A fitted model's guesses for possibly hypothetical materials (not simulated directly)

Calculations on the β-Ga$_2$O$_3$/β-Al$_{1.25}$In$_{0.5}$Ga$_{0.25}$O$_3$ heterojunction, strained to β-Al$_{0.25}$Ga$_{1.75}$O$_3$ (010) with an ML model of a dielectric-dependent hybrid with spin–orbit coupling (remark: this method failed a lab check) yield a hole barrier from the first layer into the second of 0.12 eV. Calculations on the amorphous SiO$_2$/HfO$_2$ interface modified by an oxide layer of 75 at.% Pa and 25 at.% In on a cation basis with ML-DFT (r2SCAN) (remark: a learned potential made the glass; this method failed a lab check; the HfO2 is largely crystalline) yield a threshold shift of -0.175 V.